Estimated by a model fitted to DFT

zinc-blende gallium arsenide, Li_Ga–B_Ga | surrogate HSE06 | pairing energy for (B_Ga–Li_Ga)^{-2} from B_Ga^{0} + Li_Ga^{-2} (positive if bound) 0.05 eV
germanium dioxide (space group P4_2/mnm, no. 136), molybdenum interstitial migration, rutile, 2+ charge state | ML-HSE06 | migration barrier 1.83 eV
wurtzite gallium nitride (space group P6_3mc, no. 186), O_N–As_Ga | ML-predicted HSE06 | pairing energy for (As_Ga–O_N)^{-1} from As_Ga^{0} + O_N^{+1} + 2 e⁻ (positive if bound) 0.98 eV
zirconium nitride (space group Fm-3m, no. 225), chlorine–vacancy pair moving on the nitrogen sublattice, rock-salt | estimated r²SCAN | migration barrier 3.56 eV